Wherever a method is named below, the value is a machine-learned estimate of what it would give, not a calculation or measurement. Some random noise has been added.

Within the ML-predicted r2SCAN approximation, the work of separation for Al(001) on rock salt-type NaF(110) with a sheet density of 2.3e14 P atoms per cm² trapped beneath the film (remark: not checked against measurements) takes the value 0.5 J/m2.
Going by ML-predicted HSE06, the pair dissociation energy (energy needed to split the neutral pair into isolated neutral defects) for Re substituting for Ge adjacent to the Co_i defect in Ge (Fd-3m) should be 1.6 eV.
At the ML-predicted r2SCAN+rVV10 level, the impurity-modified work of separation for Pd(111) on Zr-ended ZrB2(0001) (aluminium diboride structure) with 9.9 atoms/nm² of N trapped beneath the film (remark: this method has passed no lab check, and failed one on pairs that react) is 2.67 J/m².
Based on ML-predicted r2SCAN, the energy of segregation (dopant at the optimal interface site minus dopant in the semiconductor) for PdGe on Si(001) with C at a site normally held by Si at the interface (remark: an idealized interface) is estimated at -0.35 eV.
Q: What is the ML-predicted HSE06 binding energy (energy released when two neutral defects form a neutral pair) for a single Fe interstitial in the first coordination shell of the La_Ge substitutional defect in SiGe, ordered as zinc blende (the real alloy is random)? A: 2.6 eV.
For the 1NN complex of W substituting for Sc with the Y_Sc substitutional defect in bixbyite Sc2O3, the pair stabilization energy (energy saved by combining two neutral defects into a neutral complex) at the ML-predicted HSE06 level of theory is 0.9 eV.
